Output of a DFT surrogate for known or invented materials:

Compound & Symmetry & Functional & Result \\
\hline
Y3Be2Zn4Si8C5 & I-4m2 & ML-r2SCAN & plasma frequency ω$_{p}$ 3.51 eV \\
monoclinic BaAuIn$_{2}$Al & Cm & ML-r2SCAN & plasma frequency ω$_{p}$ 4.60 eV \\
La2YInN & P4/mmm & ML-r2SCAN & plasma frequency ω$_{p}$ 3.09 eV \\
orthorhombic HfPdSb & Pnma & ML-r2SCAN & plasma frequency ω$_{p}$ 2.59 eV \\
orthorhombic Hf$_{4}$Mg$_{4}$In$_{3}$Pd$_{2}$ & Cmmm & ML-r2SCAN & plasma frequency ω$_{p}$ 3.10 eV \\
monoclinic HoZr$_{2}$U$_{4}$S$_{12}$ & P2/m & ML-r2SCAN & plasma frequency ω$_{p}$ 0.76 eV \\
monoclinic Y$_{2}$Ga$_{3}$B$_{6}$RuW & Cm & ML-r2SCAN & plasma frequency ω$_{p}$ 2.66 eV \\
monoclinic Hf$_{2}$O$_{3}$ & P2$_{1}$/m & ML-r2SCAN, from the Fermi surface & average plasma frequency 1.34 eV \\
tetragonal LaSc$_{9}$Al$_{3}$O$_{3}$ & I4mm & ML-r2SCAN+rVV10 & plasma frequency ω$_{p}$ 2.08 eV \\
cubic YErHf$_{4}$Nb$_{4}$Rh$_{2}$ & F$\bar{4}$3m & ML-r2SCAN & plasma frequency ω$_{p}$ 2.55 eV \\
hexagonal BaMnZn$_{3}$As & P$\bar{6}$m2 & ML-r2SCAN, from the Fermi surface & average plasma frequency 2.75 eV \\
tetragonal MgFeCo$_{2}$Mo$_{4}$C$_{2}$ & I4mm & ML-r2SCAN & plasma frequency ω$_{p}$ 2.44 eV \\
monoclinic Rh$_{2}$Cr & C2/m & ML-r2SCAN & plasma frequency ω$_{p}$ 3.47 eV \\
hexagonal Ni$_{5}$SnSb$_{2}$ & P6$_{3}$mc & an ML model of the bands' velocities (r2SCAN, with PBEsol's spin-orbit correction) & Drude plasma frequency calculated with r2SCAN 3.68 eV \\
Y5Ge2B8 & P4/mbm & ML-r2SCAN & plasma frequency ω$_{p}$ 2.56 eV \\
ScPtZn2 & I4/mmm & ML-r2SCAN & plasma frequency ω$_{p}$ 4.79 eV \\
tetragonal Pa$_{2}$InSb & I4/mmm & ML-r2SCAN & plasma frequency ω$_{p}$ 3.24 eV \\
hexagonal CePt$_{3}$ & P6$_{3}$/mmc & ML-r2SCAN & plasma frequency ω$_{p}$ 2.49 eV \\
orthorhombic Sc$_{5}$Ni$_{2}$Al$_{4}$ & Pbam & ML-r2SCAN & plasma frequency ω$_{p}$ 2.87 eV \\
cubic CuNiSnSb$_{4}$ & F$\bar{4}$3m & ML-r2SCAN & plasma frequency ω$_{p}$ 4.75 eV \\
triclinic Mg$_{17}$ZrAl$_{12}$GaFe & P1 & ML-r2SCAN & plasma frequency ω$_{p}$ 2.96 eV \\
tetragonal Y$_{2}$Pt$_{4}$AlGa$_{3}$ & P$\bar{4}$m2 & ML-r2SCAN & plasma frequency ω$_{p}$ 4.52 eV \\
tetragonal Ca$_{4}$Zr$_{5}$Zn$_{2}$B$_{4}$Rh$_{5}$ & P4/mbm & ML-r2SCAN & plasma frequency ω$_{p}$ 2.36 eV \\
rhombohedral La$_{8}$As$_{3}$S$_{4}$Se & R$\bar{3}$m & ML-r2SCAN+rVV10 & plasma frequency ω$_{p}$ 3.88 eV \\